Properties predicted by machine learning (not calculations).

With ML-r2SCAN, we obtain for PrZr2F11 (space group Ibam, orthorhombic) a hole effective mass along the c axis of 12.9 m0.
With ML-r2SCAN, we obtain for Sc3PtS2 (space group P1, triclinic) an imaginary part of the interband dielectric function at 5 eV of 7.54.